Within ML-r2SCAN+rVV10, AgAlTeO in I212121 is found to have a phonon contribution to the Helmholtz free energy (T = 100 K) of 38 meV atom⁻¹. tetragonal HgMgGeTe₃O₁₁ in I4/mcm was studied in ML-r2SCAN meta-GGA, where its phonon contribution to the Helmholtz free energy (T = 100 K) equals 64 meV atom⁻¹. trigonal SrGe₅S₆O₉ in P312 was studied in ML-r2SCAN meta-GGA, where its phonon contribution to the Helmholtz free energy (T = 100 K) equals 61 meV atom⁻¹. monoclinic Zr₁₁C₈ in C2/m was studied in ML-r2SCAN meta-GGA, where its phonon contribution to the Helmholtz free energy (T = 100 K) equals 61 meV atom⁻¹. monoclinic AlInNi₂O₅ in C2/m was studied in ML-r2SCAN+U, where its phonon contribution to the Helmholtz free energy (T = 100 K) equals 69 meV atom⁻¹. Sr24Nb15SbO64 in R3m was studied in ML-r2SCAN+U, where its phonon contribution to the Helmholtz free energy (T = 100 K) equals 57 meV atom⁻¹. trigonal KHgZn₂B₂O₆F in P-31c was studied in ML-r2SCAN meta-GGA, where its phonon contribution to the Helmholtz free energy (T = 100 K) equals 76 meV atom⁻¹. monoclinic Al₂Nb₆Ta₂Ca₁₁O₃₄ in Cm was studied in ML-r2SCAN meta-GGA, where its phonon contribution to the Helmholtz free energy (T = 100 K) equals 64 meV atom⁻¹. orthorhombic Sr₄SiTeSe in Pnma was studied in ML-r2SCAN+rVV10, where its phonon contribution to the Helmholtz free energy (T = 100 K) equals 14 meV atom⁻¹. tetragonal NaSbO₃ in I4₁ was studied in ML-r2SCAN meta-GGA, where its phonon contribution to the Helmholtz free energy (T = 100 K) equals 66 meV atom⁻¹. Within ML-r2SCAN meta-GGA, tetragonal Ce₂AgO₄ in P4/ncc is found to have a phonon contribution to the Helmholtz free energy (T = 100 K) of 42 meV atom⁻¹. rhombohedral W₄VSe₁₀ in R3m was studied in ML-r2SCAN+rVV10, where its phonon contribution to the Helmholtz free energy (T = 100 K) equals 32 meV atom⁻¹. Within ML-r2SCAN meta-GGA, tetragonal BeCu₂TeSe₄ in I-42m is found to have a phonon contribution to the Helmholtz free energy (T = 100 K) of 25 meV atom⁻¹. Within ML-r2SCAN meta-GGA, rhombohedral Ag₃ScTe₃ in R-3 is found to have a phonon contribution to the Helmholtz free energy (T = 100 K) of 7 meV atom⁻¹. cubic GeP₂ in Pa-3 was studied in ML-r2SCAN meta-GGA, where its phonon contribution to the Helmholtz free energy (T = 100 K) equals 43 meV atom⁻¹. Within ML-r2SCAN+rVV10, Ho3Be2Cu3Te4S4 in Cm is found to have a phonon contribution to the Helmholtz free energy (T = 100 K) of 29 meV atom⁻¹. Within ML-r2SCAN meta-GGA, monoclinic TiZn₂F₈ in C2/m is found to have a phonon contribution to the Helmholtz free energy (T = 100 K) of 50 meV atom⁻¹. MnMo2S6 in C2/m was studied in ML-r2SCAN+rVV10, where its phonon contribution to the Helmholtz free energy (T = 100 K) equals 48 meV atom⁻¹. Within ML-r2SCAN meta-GGA, rhombohedral Ba₇RhW₆O₁₈ in R-3 is found to have a phonon contribution to the Helmholtz free energy (T = 100 K) of 50 meV atom⁻¹. trigonal Ac₂O₃ in P-3m1 was studied in ML-r2SCAN meta-GGA, where its phonon contribution to the Helmholtz free energy (T = 100 K) equals 39 meV atom⁻¹. Within ML-r2SCAN+rVV10, SrAs3 in C2/m is found to have a phonon contribution to the Helmholtz free energy (T = 100 K) of 21 meV atom⁻¹. Within ML-r2SCAN+rVV10, orthorhombic MgSr₂As₂ in Cmc2₁ is found to have a phonon contribution to the Helmholtz free energy (T = 100 K) of 22 meV atom⁻¹. Within ML-r2SCAN meta-GGA, triclinic CdNa₂H₄ in P1 is found to have a phonon contribution to the Helmholtz free energy (T = 100 K) of 100 meV atom⁻¹. Within ML-r2SCAN meta-GGA, monoclinic ZnLiPO₄ in P2₁/c is found to have a phonon contribution to the Helmholtz free energy (T = 100 K) of 87 meV atom⁻¹. orthorhombic InH₂PO₃ in Pna2₁ was studied in ML-r2SCAN meta-GGA, where its phonon contribution to the Helmholtz free energy (T = 100 K) equals 132 meV atom⁻¹. Within ML-r2SCAN meta-GGA, monoclinic InAs₃O₆ in P2₁ is found to have a phonon contribution to the Helmholtz free energy (T = 100 K) of 60 meV atom⁻¹. Within ML-r2SCAN+U, SrCe2O4 in P31 is found to have a phonon contribution to the Helmholtz free energy (T = 100 K) of 42 meV atom⁻¹. Within ML-r2SCAN meta-GGA, monoclinic MoInO₄F in C2/m is found to have a phonon contribution to the Helmholtz free energy (T = 100 K) of 63 meV atom⁻¹. Within ML-r2SCAN meta-GGA, orthorhombic MnBa₂N₃ in Cmce is found to have a phonon contribution to the Helmholtz free energy (T = 100 K) of 51 meV atom⁻¹. stannite CdCu₂GeS₄ was studied in ML-r2SCAN meta-GGA, where its phonon contribution to the Helmholtz free energy (T = 100 K) equals 32 meV atom⁻¹. Within ML-r2SCAN meta-GGA, trigonal NiNaRb₂H₆ in P-3m1 is found to have a phonon contribution to the Helmholtz free energy (T = 100 K) of 114 meV atom⁻¹. Within ML-r2SCAN+U, tetragonal MnP₂O₆ in P4₂/mnm is found to have a phonon contribution to the Helmholtz free energy (T = 100 K) of 95 meV atom⁻¹.